Actually the ML-estimated band-gap energy of Al2CuAgS4 (space group I-42d) is 3.34 eV.

Actually the ML-estimated polycrystalline bulk modulus of Ba3CoPtO6 is 110 gigapascals.

Actually the ML-estimated band-gap energy of La2PbS4 is 1.15 eV.

Actually the ML-estimated band-gap energy of Sr8.007Ge2.043Bi7.949Se7.2S16.8 is 1.07 eV.